crystal  symmetry  case  theory  remark  result
Al3 In1 Nb4 O16  P6₃/mmc, No. 194  -  ML-DFT (r2SCAN)  -  B0 208 GPa
LaH3  R-3  (0001) surface  ML-r2SCAN+rVV10  -  valence band maximum below the vacuum level 4.8 eV
C₇H₇BrN₂S  P-1, No. 2  -  ML-r2SCAN+rVV10  -  formation energy per atom 0.0 eV per atom
Cr2 Hf1 Ta6 Zr5  Fmmm, No. 69  -  ML-DFT (r2SCAN)  -  free-carrier plasma frequency 3.2 eV
Al4Ag4Te3SeS4  P-1  -  ML-r2SCAN+rVV10  -  r2SCAN-BTE orientationally averaged lattice thermal conductivity at 300 K in the isotopically pure limit 0.6 W m⁻¹ K⁻¹
Pd3Ge  Pmmn  Pd and Ge on each other's sites, charge: 0  ML-DFT (r2SCAN)  -  defect formation energy E_form of a closely spaced antisite pair 1.8 eV
TiTaWCo  F-43m  -  ML-DFT (r2SCAN)  -  B0 210 GPa
Ge3 Ni4 Sn1 (012)  P2₁/m, No. 11  -  an ML model of the study of adsorption in HSE06+D4 (starting from r2SCAN's structures)  -  oxygen adsorption energy E_ads at the HSE06-D4 level 0.7 eV
monolayer MoSi2N4 on Cu(110)  -  -  ML-r2SCAN+rVV10 with HSE06 band edges  this method failed a lab check  barrier height ΦBn 0.0 eV
monoclinic Gd₂MoO₆ (221)  -  -  ML-DFT (r2SCAN)  -  valence band maximum below the vacuum level 6.2 eV
double perovskite La₂CuIrO₆  P2₁/c, No. 14  -  ML-DFT (r2SCAN)  -  free-carrier plasma frequency 0.7 eV
F5 V1  P-1, No. 2  -  ML-r2SCAN+rVV10  -  electron band mass 14 m0
CaZrO₃ (001) covered by Ti₂AlN (10-10)  -  -  ML-r2SCAN+rVV10  this method failed a lab check  work of separation (WoS) 1.4 J/m^2
In2 Pd1 Se6 Si1  P-1, No. 2  -  ML-r2SCAN+rVV10  -  estimated electronic band gap 0.8 eV
BaZr on amorphous HfO2 with 2 O/nm² between them  -  -  ML-DFT (r2SCAN)  a learned potential made the glass  rigid work of separation 2.8 J/m^2
NbAu2 on 3C-SiC(110)  -  -  ML-r2SCAN with HSE06 band edges  this method failed a lab check  barrier height ΦBn 0.5 eV
Ca5 N6 Si2  C2/m, No. 12  Mo_N  ML-hybrid DFT (HSE06)  further charges may be stable  acceptor ionization energy (0/-) 2.4 eV
Rh2 Sb1 Zr1  P6₃/mmc, No. 194  -  ML-DFT (r2SCAN)  -  free-carrier plasma frequency 3.8 eV
Cu2 Li4 S8 Ta1 V1  P-4m2, No. 115  -  ML-TASK  -  estimated electronic band gap 1.8 eV
Al1 Be1 Cu1 Mg1 S4  P2₁/c, No. 14  -  ML-DFT (r2SCAN)  -  shear modulus 32 GPa
crystalline Ru₃Zr/Al₂O₃ gate stack  -  -  ML-DFT (r2SCAN)  a learned potential made the glass  rigid work of separation 3.0 J/m^2
a-Si₂₆.₉Mg₁₃.₉O₄₂N₁₇.₂  -  -  ML-DFT (r2SCAN)  a learned potential made the glass  energy of formation per atom -2.3 eV per atom
amorphous hafnium lanthanum zirconium silicon oxide (Hf₀.₇₁La₀.₁₈Zr₀.₀₆Si₀.₀₅O₁.₉₁)  -  -  ML-r2SCAN+rVV10  a learned potential made the glass  Young's modulus E 127 GPa
AgCdInS3  I-42d  at 300 K  ML-DFT (r2SCAN)  -  monoisotopic lattice thermal conductivity 1.0 W m⁻¹ K⁻¹